A Ge self-interstitial (Ge_i) in Dy2PdGeO6 in C2/c was studied in ML-r2SCAN with HSE06 band edges (remark: further charges may be stable; 4f levels left out), where its (0/-1) thermodynamic transition level above the valence band edge equals 2.5 eV.
non-crystalline Ge44Sb56 was studied in ML-r2SCAN meta-GGA (remark: a learned potential made the glass), where its total dielectric constant (electronic + ionic) equals 31.
Within ML-r2SCAN+rVV10, non-crystalline As65Ge16Se19 (remark: a learned potential made the glass) is found to have a formation energy relative to the pure elements of 0.0 eV per atom.
Within ML-r2SCAN+rVV10, B11H11CaNPo7 in P-1 is found to have an E_form of -0.2 eV per atom.
non-crystalline Sb13Se29Sn24Te34 was studied in ML-r2SCAN+rVV10 (remark: a learned potential made the glass), where its formation energy relative to the pure elements equals -0.1 eV per atom.
Within ML-r2SCAN+rVV10, ScP3S6 in P21 is found to have a predicted energy gap of 1.6 eV.
FrAsCl2F2 in Cmcm was studied in ML-HSE06 hybrid DFT, where its predicted energy gap equals 5.0 eV.
the rubidium magnesium zinc chloride Rb3Mg2ZnCl9 in P-3m1 was studied in ML-HSE06 hybrid DFT, where its predicted energy gap equals 5.2 eV.